Estimated by a model fitted to DFT

film of CuAu(101) on PtCoO2(11−20); ML-predicted r²SCAN+rVV10 (remark: this method has passed no lab check, and failed one on pairs that react); separation work 1.95 J/m^2
Fd-3m LuRh2(110) on Fm-3m Rh(111); ML-predicted r²SCAN+rVV10; ideal work of separation (W_sep) 3.95 J/m^2
C2/m NbTe2(20-1) on top of P6_3/m Ti3Se4(10-10); ML-predicted r²SCAN+rVV10; ideal work of separation (W_sep) 1.12 J/m^2
Pnma Ca2Si(100) on top of F-43m CdTe(100); ML-predicted r²SCAN+rVV10; ideal work of separation (W_sep) 1.12 J/m^2
P4/nmm SrHBr(001) on top of R-3m Ge4As2Te7(0001); ML-predicted r²SCAN+rVV10; ideal work of separation (W_sep) 0.2 J/m^2
Fm-3m Ag(100) on top of P6_3/mmc Mg(10-11); ML-predicted r²SCAN+rVV10; ideal work of separation (W_sep) 1.99 J/m^2
P6_3/mmc Co(10-11) on top of Fm-3m Co2FeAl(110); ML-predicted r²SCAN+rVV10; ideal work of separation (W_sep) 4.92 J/m^2
Pm-3m FeCo(110) on top of I4/mcm W2B(211); ML-predicted r²SCAN+rVV10; ideal work of separation (W_sep) 5.39 J/m^2
P4/mmm NbRu(101) on top of R-3m Bi2Te3(0001); ML-predicted r²SCAN+rVV10 (remark: this method failed a lab check: work of separation); ideal work of separation (W_sep) 1.98 J/m^2
Pnma Ni3B(001) on top of Pm-3n V3Sn(100); ML-predicted r²SCAN+rVV10; ideal work of separation (W_sep) 4.68 J/m^2
Pbcn FeAl3Si2(110) on Cmcm BaPd(010); ML-predicted r²SCAN+rVV10; ideal work of separation (W_sep) 1.77 J/m^2
Pm-3m YbIn(111) on Pm-3m YbPd(110); ML-predicted r²SCAN+rVV10; ideal work of separation (W_sep) 2.11 J/m^2
Pnma GdGaO3(100) on Pa-3 RuS2(100); ML-predicted r²SCAN+rVV10; ideal work of separation (W_sep) 1.08 J/m^2
P-4m2 HgCdTe2(100) [zincblende (110)] on top of Pnma Sb2Se3(100); ML-predicted r²SCAN+rVV10; ideal work of separation (W_sep) 0.21 J/m^2
Pmmn Cu3Al(021) on top of Immm Sr2PdO3(001); ML-predicted r²SCAN+rVV10 (remark: this method failed a lab check: work of separation); ideal work of separation (W_sep) 1.55 J/m^2
Pnma Ni2Si(100) on top of P2_1/m ZrS3(001); ML-predicted r²SCAN+rVV10 (remark: this method failed a lab check: work of separation); ideal work of separation (W_sep) 1.49 J/m^2